Estimates, from a fitted model

Each compound, then its ML-estimated second-order elastic constant C12 [GPa]
Cs5Br3Cl2: 10
AuFe3: 110
tetragonal Mn2HoB2N [I4/mmm]: 110
Mo5.88Co7.12: 190
hexagonal Ag9Sn2Nd [P63/mmc]: 68
Pd0.25W0.75: 200
ErNi2O2 [I4/mmm]: 110
Pt3In4S9: 44